A fitted model's guesses for real and hypothetical materials (not simulated directly).

1. Im-3m W(100) on Fd-3m Y2Ti2O7(110): ML-r2SCAN+rVV10 (remark: this method failed a lab check) ideal work of separation 1.8 J m⁻²
2. GaAs(100) on a CuAu(110) substrate: ML-r2SCAN+rVV10 (remark: this method failed a lab check) ideal work of separation 1.9 J m⁻²
3. Mg(0001) on a TeO2(100) substrate: ML-r2SCAN+rVV10 (remark: this method failed a lab check) ideal work of separation 3.4 J m⁻²
4. cubic La2O3(110) on a CaZrO3(010) substrate, coincidence cell 4: ML-r2SCAN+rVV10 (remark: this method failed a lab check) ideal work of separation 2.0 J m⁻²